Estimates, from a fitted model

# ML-estimated elastic constant C44 [GPa]; ML-estimated room-temperature thermal conductivity [W/m·K]
ErB2Pt2C = 61, 15.1
AuSi0.75Ge0.25 = 39.2, 24.9
Li11B3O10 = 39.9, 4.89
Au0.3Cu0.7 = 64, 196
Ta0.94Re0.06 = 84, 33.5
Er0.25Zr0.75Pd7 = 83, 33.3
NdAgSn = 47.8, 2.24
PtLuNO6 = 45.8, 3.81
Eu2K3Cs2F9 = 12.1, 1.24
Re0.94W0.06 = 162, 35.2
MnAs2 = 44.6, 4.77
Sn2Cs7Cl15 = 5.0, 0.452
europium(III) bromide (space group R-3) = 8.3, 1.17
K5TbBr8 = 6.2, 0.65
Er0.8Ho0.2 = 28.0, 9.2
Ni3Ir = 138, 63
SrSe2 = 24.4, 1.75
CrCs3F6 = 11.7, 0.83
Hf2Te = 54, 7.2
NaSiBr5 = 5.5, 0.55
Ni4P5 = 72, 18.4
Na0.8Li1.2SiF6 = 26.8, 2.51
Mg6TiO8 (space group Fm-3m) = 122, 5.6
Cu2SiO4 = 49.3, 5.4